A fitted model's guesses for real and hypothetical materials (not simulated directly)

With ML-r²SCAN+rVV10, we obtain for Br₈SnTl₆ in Fm3̄m, cubic a ΔEf of -0.9 eV/atom.